Estimated by a model fitted to DFT

Substitutional lithium on the hafnium sublattice paired with a lithium atom at an interstitial site in monoclinic HfO2 (space group P21/c) was studied in ML-predicted HSE06, where its binding energy (positive if they attract) (Li_Hf(+1) + Li_i(+1) → Li_Hf–Li_i(+2)) equals 0.49 eV.
Within surrogate HSE06, the Mn_i-Mn_i pair in hexagonal BN is found to have a reaction energy gain for Mn_i(+1) + Mn_i(+1) → Mn_i–Mn_i(+2) of 0.01 eV.
Within ML-HSE06, the Sc_Ga-N_i complex in zinc-blende GaSb is found to have a binding energy in the neutral charge state of 0.33 eV.
A nearest-neighbor pair of an extra, interstitial H atom and Nb on the Ga site in β-Ga2O3 was studied in ML-predicted HSE06, where its binding energy when E_F lies at the conduction band's bottom equals 0.12 eV.
The 1NN complex of Sb at a site normally held by Hf with Ti occupying one Hf site in HfZrO4 (space group Pc) (an ordered alloy) was studied in surrogate HSE06, where its defect-pair binding energy for Sb_Hf(+1) + Ti_Hf(-1) → Sb_Hf–Ti_Hf(0) equals 0.25 eV.
Within surrogate HSE06, Ge on Al's site next to Sn on Al's site in α-Al2O3 is found to have a reaction energy gain for Ge_Al(+1) + Sn_Al(+1) → Ge_Al–Sn_Al(+2) of -0.45 eV.
Si on the Zr site beside a S_O substitution in monoclinic ZrO2 was studied in ML-HSE06, where its neutral binding energy equals 1.62 eV.
Within ML-HSE06, a nearest-neighbor pair of a missing Ge atom and substitutional Ag on the Ge sublattice in diamond-cubic Ge (space group Fd-3m) is found to have a binding energy (positive if they attract) (between neutral defects) of 2.13 eV.
In at a site normally held by Ti immediately neighbouring a single Ti vacancy in tetragonal SrTiO3 was studied in estimated HSE06, where its energy gain upon In_Ti(-1) + v_Ti(-4) → In_Ti–v_Ti(-5) equals -0.33 eV.
A nearest-neighbor pair of an O interstitial and Mn in place of one Al atom in wurtzite AlN was studied in ML-predicted HSE06, where its charge-conserving binding energy for Mn_Al(0) + O_i(0) → Mn_Al–O_i(0) equals 0.86 eV.
Within estimated HSE06, La on In's site next to Na on In's site in bixbyite In2O3 (space group Ia-3) is found to have a binding energy (positive if they attract) (between neutral defects) of 0.6 eV.
One Bi atom in place of a host C atom and the O-on-C substitution side by side in 4H-SiC (space group P63mc) was studied in surrogate HSE06, where its binding energy (positive if they attract) (Bi_C(+1) + O_C(0) → Bi_C–O_C(+1)) equals 1.6 eV.
O on the Zr sublattice and Zn substituting for Zr side by side in zircon-type ZrSiO4 was studied in ML-HSE06, where its energy lowering upon pairing, O_Zr(-3) + Zn_Zr(-2) → O_Zr–Zn_Zr(-5) equals -1.18 eV.
A Se atom occupying an O site next to Sr replacing a Sc atom in C-type Sc2O3 was studied in ML-predicted HSE06, where its complex binding energy, Se_O(+2) + Sr_Sc(-1) → Se_O–Sr_Sc(+1) equals 0.91 eV.
Within ML-estimated HSE06, the O_Si-Sn_Si pair in silicon is found to have a binding energy for O_Si(+1) + Sn_Si(0) → O_Si–Sn_Si(+1) of 0.71 eV.
Within ML-predicted HSE06, the Br_O-C_i complex in wurtzite BeO (space group P63mc) is found to have a fixed-charge binding energy for Br_O(+1) + C_i(0) → Br_O–C_i(+1) of 0.61 eV.